Formula, Symmetry, Case, Functional, Remark, Result
intermetallic Y2Mn5Nb2Al13, P4/mmm, -, ML-r²SCAN, -, formation energy -0.38 eV/atom
LaGaO3/NaSbO3 on CaTiO3(001), -, -, an ML model of a dielectric-dependent hybrid + spin-orbit coupling, this method failed a lab check, electron barrier from the first layer into the second -2.89 eV
1L WSi2N4 in contact with Ru(0001), -, -, ML-r2SCAN+rVV10, -, unrelaxed work of separation 0.50 J/m²
Pd4As3Se5, R3, -, ML-HSE, -, estimated band gap 0.00 eV
"InP/Hg0.6875Mg0.3125S0.375Se0.625 heterojunction, coherently strained to (001)-oriented In0.5Al0.5As", -, -, ML-HSE06 + spin-orbit coupling, this method failed a lab check, electron barrier from the first layer into the second -0.71 eV
non-crystalline W0.29Al0.29In0.25Si0.17O2.02, -, -, ML-r2SCAN+rVV10, a learned potential made the glass, Young's modulus 71 GPa
non-crystalline lanthanum aluminum germanium oxynitride (La0.61Al0.31Ge0.08O0.903N0.425), -, -, ML-r2SCAN+rVV10, a learned potential made the glass, density 5.46 g/cm³
potassium yttrium sulfide KYS2, R-3m, potassium self-interstitial, ML-DD-RSH-CAM, further charges may be stable, transition level above valence band (+1/0) 4.02 eV
rubidium bismuth fluoride Rb3BiF7, Cm, -, ML-r²SCAN, -, static dielectric constant 7.3
InAs(100)–Zr3Ga2 interface, -, -, ML-r2SCAN with HSE06 band edges, this method failed a lab check, electron barrier -0.42 eV
RaPdOF4, Pbcm, -, ML-r²SCAN, -, electron effective mass 2.23 m_e
calcium cadmium oxide CaCd3O4, Pmn21, -, ML-r²SCAN, -, shear modulus 16.5 GPa
Fd-3m SrPd2(100) on 6H SiC(0001)B, -, -, ML-r2SCAN+rVV10, this method failed a lab check, work of separation 3.12 J/m²
Ba2Co10TeRh4O20, P1, -, ML-r2SCAN+U, -, estimated band gap 0.88 eV
orthorhombic BiInO3(110) covered by cubic ScAl3(100), -, -, ML-r2SCAN+rVV10, this method failed a lab check, work of separation 2.42 J/m²
NaCaCe2(CO3)4F, P63/mmc, -, ML-HSE, -, electronic permittivity 2.80
HBaN, Pnna, -, ML-r²SCAN, -, electronic permittivity by r2SCAN 4.91
LiBiS2, I41/amd, -, ML-r2SCAN and r2SCAN+rVV10, -, static dielectric constant 185
intermetallic TaCoIr2, P4/mmm, -, ML-r²SCAN, -, plasma frequency 4.37 eV
lead thorium oxide PbTh2O2, P-3m1, -, ML-r²SCAN, -, shear modulus 46.3 GPa
intermetallic Sc5Mg3, P4/mmm, -, ML-r²SCAN, -, plasma frequency 2.70 eV
monolayer MoSe2 on PtTe2, -, -, ML-r2SCAN+rVV10 with HSE06 band edges, this method failed a lab check, electron barrier 0.62 eV
non-crystalline In0.73Si0.2W0.07O1.71, -, -, ML-r2SCAN+rVV10, a learned potential made the glass, density 6.06 g/cm³
magnesium ditelluride, Pa-3, substitutional nitrogen on the tellurium site, ML-HSE, further charges may be stable, transition level above valence band (0/-1) 0.06 eV